Fm-3m BaF2(110) on Fd-3m Ge(110), fit 4 by ML-r2SCAN+rVV10 with HSE06 band edges → valence-band offset (BaF₂ minus Ge) -5.84 eV